Predictions of a model fitted to DFT

the interface of InP with Al$_{x}$Ga$_{1-x}$As (x = 0.6875), (001) orientation, at the in-plane lattice constant of GaSb was studied in ML-HSE06 with spin–orbit coupling (remark: this method failed a lab check), where its conduction band offset of Al$_{0.6875}$Ga$_{0.3125}$As with respect to InP equals 0.34 eV. Within ML-HSE06 with spin–orbit coupling, Al0.1875Ga0.8125As/In0.5Ga0.5P on GaAs(110) (remark: this method failed a lab check) is found to have a conduction band offset of In$_{0.5}$Ga$_{0.5}$P with respect to Al$_{0.1875}$Ga$_{0.8125}$As of 0.04 eV. Within ML-HSE06 with spin–orbit coupling, the interface of In$_{0.1875}$Al$_{0.8125}$As$_{0.3125}$P$_{0.6875}$ with Si$_{0.0625}$Ge$_{0.90625}$Sn$_{0.03125}$, (001) orientation, at the in-plane lattice constant of Si (remark: this method failed a lab check) is found to have a conduction band offset of Si$_{0.0625}$Ge$_{0.90625}$Sn$_{0.03125}$ with respect to In$_{0.1875}$Al$_{0.8125}$As$_{0.3125}$P$_{0.6875}$ of 0.25 eV. the interface of In$_{x}$Al$_{1-x}$As (x = 0.75) with In$_{0.6875}$Al$_{0.3125}$As$_{0.75}$Sb$_{0.25}$, (110) orientation, at the in-plane lattice constant of InP was studied in ML-HSE06 with spin–orbit coupling (remark: this method failed a lab check), where its conduction band offset of In$_{0.6875}$Al$_{0.3125}$As$_{0.75}$Sb$_{0.25}$ with respect to In$_{0.75}$Al$_{0.25}$As equals 0.16 eV. Within ML-HSE06 with spin–orbit coupling, the interface of CdS$_{1-x}$Te$_{x}$ (x = 0.25) with In$_{0.1875}$Al$_{0.75}$Ga$_{0.0625}$As$_{0.9375}$Sb$_{0.0625}$, (001) orientation, at the in-plane lattice constant of Al$_{0.5625}$Ga$_{0.4375}$Sb (remark: this method failed a lab check) is found to have a conduction band offset of In$_{0.1875}$Al$_{0.75}$Ga$_{0.0625}$As$_{0.9375}$Sb$_{0.0625}$ with respect to CdS$_{0.75}$Te$_{0.25}$ of 0.57 eV. In0.25Ga0.75As0.1875Sb0.8125/In0.375Al0.625Sb on InP(110) was studied in ML-HSE06 with spin–orbit coupling (remark: this method failed a lab check), where its conduction band offset of In$_{0.375}$Al$_{0.625}$Sb with respect to In$_{0.25}$Ga$_{0.75}$As$_{0.1875}$Sb$_{0.8125}$ equals 0.13 eV. the interface of In$_{x}$Ga$_{1-x}$P (x = 0.5625) with AlAs$_{1-x}$P$_{x}$ (x = 0.0625), (110) orientation, at the in-plane lattice constant of GaAs was studied in ML-HSE06 with spin–orbit coupling (remark: this method failed a lab check), where its conduction band offset of AlAs$_{0.9375}$P$_{0.0625}$ with respect to In$_{0.5625}$Ga$_{0.4375}$P equals -0.03 eV. the interface of AlAs$_{1-x}$P$_{x}$ (x = 0.6875) with GaAs, (001) orientation, at the in-plane lattice constant of AlAs$_{0.375}$P$_{0.625}$ was studied in ML-HSE06 with spin–orbit coupling (remark: this method failed a lab check), where its conduction band offset of GaAs with respect to AlAs$_{0.3125}$P$_{0.6875}$ equals 0.36 eV.